Surrogate-model predictions

crystal & method & remark & work of separation [J/m²] \\
\hline
ThIr$_5$ (11$\bar{2}$1) on zirconium dihydride (101) & surrogate r2SCAN+rVV10 & - & 3.52 \\
Zr$_5$Al$_3$C (10$\bar{1}$1) on calcium chloride (110) & surrogate r2SCAN+rVV10 & this method failed a lab check: work of separation & 0.84 \\
niobium disilicide (10$\bar{1}$0) on YbIn (110) & surrogate r2SCAN+rVV10 & - & 2.41 \\
LiPd (10$\bar{1}$1) on Ti$_2$AlN (0001) & surrogate r2SCAN+rVV10 & - & 3.55 \\
Ta(110) on MoN(0001) (δ-MoN structure) & surrogate r2SCAN+rVV10 & this method has passed no lab check, and failed one on pairs that react & 5.47 \\
Sr$_2$Nb$_5$O$_9$ (001) on trinickel boride (010) & surrogate r2SCAN+rVV10 & - & 2.41 \\
Fm-3m Pd(100) on P4/nmm BaHCl(001) & surrogate r2SCAN+rVV10 & this method failed a lab check: work of separation & 0.83 \\
niobium gallium carbide (0001) on nickel subsulfide (10$\bar{1}$1) & surrogate r2SCAN+rVV10 & - & 3.53 \\
tetragonal yttrium disilicide (001) on zinc chromite (110) & surrogate r2SCAN+rVV10 & this method failed a lab check: work of separation & 1.73 \\
titanium aluminide (001) on cubic zinc sulfide (111)B & surrogate r2SCAN+rVV10 & this method failed a lab check: work of separation & 3.23 \\
iridium (100) on palladium diselenide (001) & surrogate r2SCAN+rVV10 & this method failed a lab check: work of separation & 2.2 \\
Imm2 Cu2SnTe3(101) on R-3m Bi2Te3(0001) & surrogate r2SCAN+rVV10 & this method failed a lab check: work of separation & 0.37 \\
Fm-3m Rh(100) on P63/mmc LiO(0001) & surrogate r2SCAN+rVV10 & this method failed a lab check: work of separation & 1.1 \\
Fm-3m ScSb(100) on P-6m2 NbN(10-10) & surrogate r2SCAN+rVV10 & - & 1.28 \\
PtCoO$_2$ (0001) on niobium diarsenide (10$\bar{1}$) & surrogate r2SCAN+rVV10 & - & 3.99 \\
V$_8$N (100) on magnesium selenide (100) & surrogate r2SCAN+rVV10 & this method failed a lab check: work of separation & 1.93 \\
thorium monoselenide (100) on Na$_4$OI$_2$ (001) & surrogate r2SCAN+rVV10 & this method failed a lab check: work of separation & 0.2 \\
Nb$_4$O$_5$ (100) on Y$_3$Ge$_4$ (001) & surrogate r2SCAN+rVV10 & - & 2.58 \\
YMg (100) on copper niobium selenide (110) & surrogate r2SCAN+rVV10 & this method failed a lab check: work of separation & 2.57 \\
copper (110) on Y$_4$C$_5$ (010) & surrogate r2SCAN+rVV10 & - & 3.04 \\
molybdenum trioxide (100) on rubidium sulfide (110) & surrogate r2SCAN+rVV10 & - & 0.58 \\
molybdenum disilicide (001) on calcium pyrotantalate (100) & surrogate r2SCAN+rVV10 & this method failed a lab check: work of separation & 1.16 \\
Zr$_3$AlN (021) on rhenium (10$\bar{1}$0) & surrogate r2SCAN+rVV10 & - & 4.65 \\
IrGe (001) on ThRh$_3$ (100) & surrogate r2SCAN+rVV10 & - & 3.8 \\
ZrIr$_3$ (100) on Hf$_5$Te$_4$ (110) & surrogate r2SCAN+rVV10 & - & 2.78 \\
Ru$_4$Si$_3$ (001) on tantalum nitride (10$\bar{1}$0) [P$\bar{6}$2m] & surrogate r2SCAN+rVV10 & - & 3.91 \\
Al$_5$C$_3$N (0001) on silver cobalt oxide (0001) & surrogate r2SCAN+rVV10 & - & 1.85 \\
Pd(001) on LaGaO3(010) (orthorhombic perovskite structure) & surrogate r2SCAN+rVV10 & this method failed a lab check: a work of adhesion's change between two substrates & 2.04 \\
Na$_3$OCl (110) on lanthanum gallate (001) & surrogate r2SCAN+rVV10 & - & 0.79 \\
Pm-3m PrHg(111) on P63/mmc Sc2O2S(0001) & surrogate r2SCAN+rVV10 & this method failed a lab check: work of separation & 0.88 \\
Fm-3m Co2MnAl(111) on P63/mmc Ti2GaC(0001) & surrogate r2SCAN+rVV10 & - & 4.85 \\
tungsten carbide (10$\bar{1}$0) on MgBe$_2$N$_2$ (10$\bar{1}$1) & surrogate r2SCAN+rVV10 & this method failed a lab check: work of separation & 1.05 \\